* Ba3Y2O6 (I4/mmm), (116) surface, from the bulk band edges: ML-hybrid DFT (HSE06) electron affinity 0.24 eV
* Sr-Rh-Cu compound Sr<sub>2</sub>Rh<sub>2</sub>Cu (Immm, #71): ML-DFT (r2SCAN) Curie–Weiss θ 146 K
* Pd<sub>2</sub>Au<sub>3</sub>P<sub>4</sub> (palladium gold phosphide) (Cm, #8): ML-r2SCAN+rVV10 mass density 10.1 g/cm3
* Os (0001)/IrO<sub>2</sub> (101) (rutile type) interface: ML-r2SCAN+rVV10 (remark: this method failed a lab check) work of adhesion (capped at twice the metal surface energy) 3.29 J m⁻²
* Ca-Au-Rh-In compound Ca<sub>2</sub>AuRhIn<sub>4</sub> (R3m, #160): ML-DFT (r2SCAN) ε″ (interband, 1.5 eV) 18.0
* Ga<sub>3</sub>Ir<sub>6</sub>Sb<sub>2</sub>B<sub>2</sub> (P-62m, #189): ML-DFT (r2SCAN) estimated E<sub>gap</sub> with SO coupling 0.00 eV
* YBiSe<sub>3</sub> (yttrium bismuth selenide) (R3m, #160): ML-r2SCAN + SOC conduction-electron spin splitting 147.9 meV
* Sc<sub>2</sub>Ti<sub>2</sub>O<sub>7</sub> (scandium titanium oxide) (C2/m, #12), Zn atom occupying a Sc lattice site (Zn<sub>Sc</sub>), in the growth limit that most favours this defect: ML-r2SCAN with HSE06 band edges (remark: further charges may be stable) formation energy at the VBM for charge state +2 0.42 eV
* Hf<sub>31</sub>Al<sub>16</sub>N<sub>16</sub> (hafnium aluminum nitride) (R3m, #160): ML-DFT (r2SCAN) mass density 10.8 g/cm3
* TiTcMo4 (Cmmm): ML-DFT (r2SCAN) estimated E<sub>gap</sub> with SO coupling 0.00 eV
* Sn<sub>2</sub>ZrEr<sub>9</sub>B<sub>15</sub>O<sub>42</sub> (P1, #1): ML-DFT (r2SCAN) stabilisation energy of the electron polaron 247 meV
* AgTiO<sub>4</sub>La (Pnma, #62): ML-DFT (r2SCAN) estimated minimum direct band gap 2.55 eV